Estimates, from a fitted model

# ML-estimated lattice constant a [Angstrom]; ML-estimated Debye temperature [kelvins]; ML-estimated formation enthalpy per atom [eV/atom]
cerium dysprosium oxide (Ce0.9Dy0.1O1.75) (Ia-3, no. 206): 8.1 424 -3.82
iron dysprosium cobalt oxide (Fe4DyCo3O12) (Pn-3, no. 201): 7.8 557 -1.86
lanthanum zinc phosphide (LaZn4P12) (Im-3, no. 204): 9.1 401 -0.45
I4/mmm CeSP: 4.29 316 -1.80
Sc-Cr-Ga compound ScCrGa (P63/mmc, no. 194): 5.02 397 -0.43
cadmium rhenium oxide (Cd11Re4O24) (I41, no. 80): 9.6 317 -1.47
tantalum tungsten sulfide (Ta0.12W0.88S2) (P63/mmc, no. 194): 3.12 256 -0.90
P63/mmc Ti2SnIr0.06C0.94: 3.14 468 -0.76
Pm-3m CoFeNiSi4Ta: 4.33 489 -0.47
gadolinium dysprosium silver germanide (Gd0.1Dy0.9AgGe) (P-62m, no. 189): 7.8 297 -0.69
Si3Ru2O9 (P63/m, no. 176): 7.1 461 -2.30
dysprosium copper arsenide (DyCu2As2) (I4/mmm, no. 139): 4.07 270 -0.69
BaGeNiAs2 (I4/mmm, no. 139): 4.44 249 -0.68
P4/nmm MnFBr0.56I0.44: 4.15 203 -1.93
P63/mcm Ba5As3: 9.6 174 -1.18
In-Rh compound In0.98Rh0.02 (P63/mmc, no. 194): 5.81 119 -0.06
NaZnMn2HBrO7 (P41212, no. 92): 8.0 360 -1.65
Ca3AsI3 (I4132, no. 214): 7.7 214 -1.72
La-Tb compound La0.5Tb0.5 (R-3m, no. 166): 3.75 152 -0.06
Eu3S4Sn13 (Pm-3n, no. 223): 6.6 190 -0.66
Sm-Ga-Pt compound SmGa2Pt2 (P4/nmm, no. 129): 4.24 193 -0.97
Zr5Sb2N (I4/mcm, no. 140): 8.0 270 -1.08
Fm-3m Cs2NaVF6: 8.6 276 -3.20
Cs2Zn(SnSe3)2 (P4/ncc, no. 130): 9.3 146 -0.87